Surrogate-model predictions

estimated r2SCAN+rVV10 predicts that a WSe₂(0001)/BaSiO₃(001) junction has a work of separation of 0.3 J/m2.

estimated r2SCAN+rVV10 gives a Cu₂ZnSiTe₄(110)/Cu₂CdGeTe₄(110) junction a work of separation of 1.2 J/m2.

estimated r2SCAN+rVV10 predicts that P6/mmm LaCu2(10-11) on Pm-3m RuAl(110) has a work of separation of 3 J/m2.

estimated r2SCAN+rVV10 predicts that an AlTi₄N₃(0001)/ScGe₂(010) junction has a work of separation of 4.6 J/m2.

estimated r2SCAN+rVV10 gives a Nb(110)/BaSnO₃(100) junction (remark: this method failed a lab check: work of separation) a work of separation of 3.3 J/m2.

estimated r2SCAN+rVV10 predicts that Cmcm Nb2B3(010) on P2/c GdTaO4(11-1) (remark: this method failed a lab check: work of separation) has a work of separation of 1.8 J/m2.

estimated r2SCAN+rVV10 predicts that a SrAg₅(11-21)/rhombohedral Al₂O₃(0001) junction (remark: this method failed a lab check: work of separation) has a work of separation of 1.5 J/m2.

estimated r2SCAN+rVV10 gives TaSi₂(11−21) covered by Fe(110) (remark: this method has passed no lab check, and failed one on pairs that react) a work of separation of 4.1 J/m2.

estimated r2SCAN+rVV10 gives a Hf(10-11)/LaOS(110) junction (remark: this method failed a lab check: work of separation) a work of separation of 2.6 J/m2.

estimated r2SCAN+rVV10 gives a NdSe(100)/PdGe(111) junction a work of separation of 1.8 J/m2.

estimated r2SCAN+rVV10 gives C2/m Sr2Ru3O10(10-1) on I4/mmm Ba2HfS4(001) (remark: this method failed a lab check: work of separation) a work of separation of 0.8 J/m2.

estimated r2SCAN+rVV10 gives TiSi-terminated Ti₅Si₃(0001) covered by Zr(0001) (remark: this method has passed no lab check, and failed one on pairs that react) a work of separation of 3.6 J/m2.